{"formula": "Mo3Si contact on 3C-SiC(001)", "xc": "ML-DFT-r2SCAN", "γ_int [J m⁻²]": 2.45}
{"formula": "MgAu on Cd2SeTe(001)", "xc": "ML-DFT-r2SCAN", "γ_int [J m⁻²]": 0.14}
{"formula": "MoN contact on 3C-SiC(001)", "xc": "ML-DFT-r2SCAN", "γ_int [J m⁻²]": -2.61}
{"formula": "Ga contact on AlP(001)", "xc": "ML-DFT-r2SCAN", "γ_int [J m⁻²]": 0.66}
{"formula": "TiSi2 contact on InAlP2(110)", "xc": "ML-DFT-r2SCAN", "γ_int [J m⁻²]": 1.10}
{"formula": "Ru2B3 contact on Ga2AsSb(110)", "xc": "ML-DFT-r2SCAN", "γ_int [J m⁻²]": 1.05}
{"formula": "ScAu contact on AlN(000-1)", "xc": "ML-DFT-r2SCAN", "γ_int [J m⁻²]": 1.39}
{"formula": "Zr2Ga contact on β-Ga2O3(-201)", "xc": "ML-DFT-r2SCAN", "γ_int [J m⁻²]": -3.05}
{"formula": "PdSn3 contact on β-Ga2O3(001)", "xc": "ML-DFT-r2SCAN", "γ_int [J m⁻²]": 1.15}
{"formula": "LaZn contact on SiGe(001)", "xc": "ML-DFT-r2SCAN", "γ_int [J m⁻²]": -1.02}
{"formula": "NbGa3 contact on Si(001), with segregated Ir", "xc": "ML-DFT-r2SCAN", "γ_int [J m⁻²]": 0.74}
{"formula": "TiIr on GaN(000-1)", "xc": "ML-DFT-r2SCAN", "γ_int [J m⁻²]": 0.26}
{"formula": "Hf3Si2 contact on SiGe(110)", "xc": "ML-DFT-r2SCAN", "γ_int [J m⁻²]": 1.05}
{"formula": "ScRh3 contact on 4H-SiC(0001)", "xc": "ML-DFT-r2SCAN", "γ_int [J m⁻²]": 0.52}
{"formula": "Ta5As4 contact on 3C-SiC(001)", "xc": "ML-DFT-r2SCAN", "γ_int [J m⁻²]": 2.12}
{"formula": "RuGa contact on AlN(10-10)", "xc": "ML-DFT-r2SCAN", "γ_int [J m⁻²]": 2.20}